Estimates for ideal, clean interfaces

ML-estimated r²SCAN+rVV10 predicts that Cmcm NbB(010) covered by Pnma IrSi(010) has a work of separation of 4.27 J/m^2. ML-estimated r²SCAN+rVV10 gives P4/mmm MnAl(201) on I-43d Th3Sb4(110) (remark: this method failed a lab check: work of separation) a work of separation of 2.12 J/m^2.